Machine-learning estimates for possibly hypothetical materials

crystal; symmetry; system; functional; result
ZnNiFe4O8; F-43m; T/K = 300; ML-r2SCAN+U; kL (no isotope scattering) 19.6 W/m-K
Lu3AlS6; Cmc2_1; -; ML-r2SCAN+rVV10; average lattice thermal conductivity κL at 300 K without isotope scattering (Boltzmann transport equation, r2SCAN) 3.3 W/m-K
CsAl2Ti2F15; R-3c; T/K = 300; ML-DFT (r2SCAN); kL (no isotope scattering) 1.41 W/m-K
CaFeSi2O6; P-1; T/K = 300; ML-r2SCAN+U; kL (no isotope scattering) 4.9 W/m-K
BaCaY2P14O40; P-1; temperature: 300; ML-DFT (r2SCAN); average lattice thermal conductivity κL at 300 K without isotope scattering (Boltzmann transport equation, r2SCAN) 1.15 W/m-K
CuLaO2Cl; Cmcm; T/K = 300; ML-DFT (r2SCAN); kL (no isotope scattering) 5.0 W/m-K
K8Sb2Se; P3m1; -; ML-r2SCAN+rVV10; average lattice thermal conductivity κL at 300 K without isotope scattering (Boltzmann transport equation, r2SCAN) 0.52 W/m-K
HGaTiO4; P4/nmm; T/K = 300; ML-DFT (r2SCAN); kL (no isotope scattering) 7.8 W/m-K